LiCeOSe (P4/nmm) was studied in ML-r2SCAN, where its hole density of states mass equals 21.0 m_e.

manganese titanium arsenide (Mn₄TiAs₃) (Pmm2, no. 25) was studied in ML-r2SCAN, where its Poisson ratio equals 0.250.

the Rh-Pd-Pt compound RhPd₃Pt₂ (P2₁/m, no. 11) was studied in ML-r2SCAN, where its absorption of a small sphere in water (400 to 700 nm) equals 11.4 μm²/μm³.

Within ML-r2SCAN+rVV10, praseodymium gold arsenide (Pr₃Au₃As₄) (I-43d, no. 220) is found to have a highest phonon frequency of 195 cm-1.

Within ML-r2SCAN, In5Co4Si4Bi2As2 (P1) is found to have a resistivity times mean free path along best axis of 27.0 ×10⁻¹⁶ Ω m².

Within ML-r2SCAN, MgCe2NpAs5 (P-1) is found to have a formation energy with spin-orbit coupling of -1.18 eV/atom.

Within ML-r2SCAN, the As2 Hf3 S3 (100) surface (Cmcm, no. 63) is found to have a tensile surface stress averaged over directions of 0.95 N/m.

Within ML-r2SCAN, sodium thorium plutonium fluoride (Na₂ThPuF₈) (I-4m2, no. 119) is found to have a spin polarisation of current of 98 %.

hafnium titanium thallium oxide (HfTi₃Tl₆O₁₁) (P2₁/c, no. 14) was studied in ML-r2SCAN shifted to the HSE06 gap with spin–orbit coupling, where its estimated onset above band gap equals 0.340 eV.

Within ML-r2SCAN+rVV10, Y2Zn2Te (P-6m2) is found to have a magnetic moment of 0.001 μB/atom.

Al27 As25 N2 (P1, no. 1) was studied in ML-r2SCAN shifted to the HSE06 gap, where its birefringence at long wavelengths equals 0.0180.

Within ML-r2SCAN, calcium indium nitride (Ca₇In₃N₂) (Cmmm, no. 65) is found to have an estimated band gap with spin-orbit coupling of 0.00 eV.